Learned estimates of DFT results for known or invented materials (not simulated directly).

compound, functional, remark, result
AuCu3 on N-terminated diamond(001), ML-r2SCAN with HSE06 band edges, this method failed a lab check, electron barrier 3.3 eV
Fm-3m CaS(100) on R-3m GeSb2Te4(0001), ML-r2SCAN+rVV10, this method failed a lab check, work of separation 0.3 J/m²
Nb3Ir/AlN (000-1), ML-DFT (r2SCAN), -, interface energy 2.5 J/m²
In0.4375Ga0.5625As0.4375Sb0.5625/In0.5625Al0.4375As0.125Sb0.875 heterostructure grown on InAs(001), ML-HSE06 + SOC, this method failed a lab check, hole barrier from the first layer into the second -0.1 eV